Compound & Space group & Case & Theory & Remark & Result \\
\hline
amorphous Ge₀.₂₉As₀.₃₄Te₀.₂₈Se₀.₀₉ & - & - & ML-r2SCAN+rVV10 & a learned potential made the glass & Young's modulus 27 GPa \\
Y2WIr3 & P-3m1 & (10-11) surface & ML-r2SCAN+rVV10 & - & work function Φ 3.2 eV \\
CdSe0.875Te0.125/In0.4375Ga0.5625Sb on In0.875Al0.125As(110) & - & - & ML-HSE06 + SOC & this method failed a lab check & barrier height for electrons going from the first layer to the second layer 0.5 eV \\
CrPS₄ (chromium thiophosphate) & Pnma & - & ML-r2SCAN+rVV10 & - & static dielectric constant ε0 9 \\
CaB₅O₇F₃ & Cmc2₁ & - & ML-DFT (r2SCAN) & - & predicted energy gap 7.4 eV \\
In₀.₂₅Ga₀.₇₅As/In₀.₈₇₅Ga₀.₁₂₅P heterostructure, coherently strained to (001)-oriented AlAs₀.₉₃₇₅P₀.₀₆₂₅ & - & - & ML-HSE06 + SOC & this method failed a lab check & barrier height for electrons going from the first layer to the second layer 0.1 eV \\
AgAlO2 & Pna21 & Zn on Al's site & ML-hybrid DFT (HSE06) & further charges may be stable & E(0/−) - E_VBM 0.7 eV \\
BiBe3 & P63/mcm & (10-12) surface & ML-DFT (r2SCAN) & - & specific surface energy 0.2 J m-2 \\
Sr₃Pd₂Ag₃ & C2/m & - & ML-DFT (r2SCAN) & - & plasma frequency 3.6 eV \\
crystalline W3Hf on amorphous Al2O3 & - & - & ML-DFT (r2SCAN) & a learned potential made the glass; this method failed a lab check & effective workfunction Φ_eff 4.0 eV \\
AuSbS₂ & C2/c & - & ML-r2SCAN+rVV10 & without LO-TO splitting & maximum zone-center phonon frequency (no LO-TO splitting) 368 1/cm \\
SrCa2O3 & P-3m1 & N on O's site & ML-r2SCAN with HSE06 band edges & further charges may be stable & E(0/−) - E_VBM 2.5 eV \\
Fr4NaZr2AgCl12 & Cm & - & ML-r2SCAN+rVV10 & - & average electron effective mass 5 m0 \\
B-terminated VB₂(0001)–Pd(111) interface & - & - & ML-r2SCAN+rVV10 & this method failed a lab check & work of interfacial separation per unit area 4.0 J m-2 \\
In₂Au₇Cu & P4̄m2 & - & ML-DFT (r2SCAN) & - & formation energy -0.1 eV/atom \\
K₂GeSe₃ & Immm & - & ML-hybrid DFT (HSE06) & - & clamped-ion dielectric permittivity ε(∞) 4.1 \\
Ca₄HfTi₃O₁₂ & I4mm & (112) face & ML-DFT (r2SCAN) & - & specific surface energy 1.3 J m-2 \\
amorphous Zr₀.₈₂Ti₀.₁Hf₀.₀₈O₂ & - & - & ML-r2SCAN with HSE06's shift & a learned potential made the glass; this method failed a lab check & predicted Tauc band gap 4.6 eV \\
Li3Sr2SbO6 & Fddd & - & ML-DFT (r2SCAN) & - & clamped-ion permittivity ε∞ computed with the r2SCAN functional 3.3 \\
amorphous Ge₀.₂₅Sb₀.₂Te₀.₂₉Se₀.₂₆ & - & - & ML-r2SCAN+rVV10 & a learned potential made the glass & density 5.3 g/cc \\
KTaSb2O6 & Pmm2 & - & ML-hybrid DFT (HSE06) & - & predicted energy gap 3.0 eV \\
Cs4SiS4 & P42/nmc & - & ML-DFT (r2SCAN) & - & predicted energy gap 3.2 eV \\
Mg6TiO8 & Fm-3m & Cr on Ti's site & ML-DD-RSH-CAM & further charges may be stable & E(+/0) - E_VBM 1.4 eV \\
BaY₄Sn₅ & Cmcm & (112) face & ML-DFT (r2SCAN) & - & work function Φ 3.6 eV \\